Neural-network predictions for real and hypothetical materials (not calculations):

ML-r2SCAN meta-GGA run on amorphous Si93Sr7 oxynitride with 36% N (remark: a learned potential made the glass) finished: ΔEf = -2.17 eV per atom
ML-r2SCAN meta-GGA run on Pm2AlCoO6 [P3121], (0001) surface (remark: 4f levels left out) finished: VBM depth below vacuum = 5.16 eV
ML-r2SCAN+rVV10 with HSE06 band edges run on orthorhombic Y2TeSe2 [Immm], Vac_Y, at the chemical potential limit most favorable to the defect (remark: further charges may be stable) finished: defect formation energy at mid-gap = 2.32 eV
ML-r2SCAN+rVV10 with HSE06 band edges run on Fm-3m ScSe(100) on Pnma PrRhO3(001) (remark: this method failed a lab check; 4f levels left out) finished: electron injection barrier = 0.97 eV
ML-r2SCAN meta-GGA run on Pd/Ge(110) stack finished: specific interfacial energy = -2.75 J m⁻²
ML-r2SCAN+rVV10 with HSE06 band edges run on I4/mmm Ba4As2O(101) on F-43m NbRuSb(110) finished: valence band offset of Ba4As2O with respect to NbRuSb = -0.42 eV
ML-r2SCAN meta-GGA run on monoclinic Bi4Te3SO16 [P21/c], at a temperature of 300 K finished: isotopically pure lattice thermal conductivity = 0.91 W/(m K)
ML-r2SCAN+rVV10 with HSE06 band edges run on P-3m1 CaMg2N2(10-11) on R-3c InF3(01-12) finished: valence band offset of CaMg2N2 with respect to InF3 = 5.49 eV
ML-r2SCAN+rVV10 run on triclinic C16H17CuNO4S [P-1] finished: predicted bandgap energy = 1.66 eV
ML-r2SCAN+rVV10 run on Ti0.44Ge0.38As0.18 glass (remark: a learned potential made the glass) finished: Young modulus = 98 GPa
ML-r2SCAN meta-GGA run on Be2Fe/AlN(000-1) stack finished: specific interfacial energy = 2.72 J m⁻²
ML-r2SCAN meta-GGA run on monoclinic Na12SrTe5H18Ru5 [P21/c] finished: elastic shear modulus = 15.9 GPa